crystal  theory  remark  ideal work of separation [J/m^2]
orthorhombic P(010) on orthorhombic GeS(100)  ML-r2SCAN+rVV10  this method failed a lab check  0.38